Estimated by a model fitted to DFT

ML-estimated DFT-HSE06 gives B on Al's site next to F on O's site in θ-Al2O3 (C2/m) an E_b (positive means attraction) for B_Al^{×} + F_O′ ⇌ (B_Al-F_O)′ of 0.94 eV.

ML-DFT-HSE06 gives a defect pair of a nitrogen self-interstitial and a substitutional phosphorus impurity at the aluminum site in wurtzite AlN (#186) an E_b (positive means attraction) for P_Al^{×} + N_i′ ⇌ (P_Al-N_i)′ of 2.91 eV.

estimated DFT-HSE06 gives a defect pair of a substitutional silicon impurity at the indium site and a substitutional bromine impurity at the oxygen site in cubic In2O3 an E_b (positive means attraction) for Br_O^{•} + Si_In^{•} ⇌ (Br_O-Si_In)^{••} of 0.06 eV.

estimated DFT-HSE06 predicts that a defect pair of a substitutional tungsten impurity at the molybdenum site and a substitutional chlorine impurity at the sulfur site in 2H-MoS2 (#194) has an E_b (positive means attraction) for Fermi energy at mid-gap of -0.01 eV.

surrogate DFT-HSE06 gives a defect pair of a lithium interstitial defect and beryllium at a substitutional site in C (#227) an E_b (positive means attraction) for Be_C′′ + Li_i^{•} ⇌ (Be_C-Li_i)′ of 3.87 eV.

ML-estimated DFT-HSE06 gives P on O's site next to Y on Si's site in ZrSiO4 (I41/amd) (remark: shallow levels aren't counted) an ε(2+/0) − E_v of 2.79 eV.

surrogate DFT-HSE06 gives a defect pair of a substitutional magnesium impurity at the germanium site and a substitutional lithium impurity at the germanium site in α-quartz GeO2 an E_b (positive means attraction) for Li_Ge′ + Mg_Ge^{×} ⇌ (Li_Ge-Mg_Ge)′ of 2.52 eV.

ML-predicted DFT-HSE06 gives a defect pair of a substitutional silicon impurity at the tungsten site and a substitutional carbon impurity at the sulfur site in tungstenite (WS2) (#194) an E_b (positive means attraction) for C_S^{×} + Si_W′ ⇌ (C_S-Si_W)′ of 0.5 eV.

ML-estimated DFT-HSE06 predicts that a defect pair of a substitutional palladium impurity at the silicon site and a substitutional bismuth impurity at the carbon site in 4H-SiC (#186) has an E_b (positive means attraction) for Bi_C^{•} + Pd_Si^{×} ⇌ (Bi_C-Pd_Si)^{•} of 1.16 eV.

ML-estimated DFT-HSE06 predicts that Fe on Hf's site next to Ti on Hf's site in monoclinic HfO2 (P21/c) has an E_b (positive means attraction) for Fe_Hf′ + Ti_Hf^{×} ⇌ (Fe_Hf-Ti_Hf)′ of 0.08 eV.

ML-DFT-HSE06 gives a defect pair of an oxygen interstitial defect and a substitutional hafnium impurity at the zinc site in zinc-blende ZnSe (remark: shallow levels aren't counted) an ε(+/0) − E_v of 2.06 eV.

surrogate DFT-HSE06 gives interstitial H next to interstitial Mn in HfSiO4 (I41/amd) (remark: shallow levels aren't counted) an ε(3+/2+) − E_v of 2.46 eV.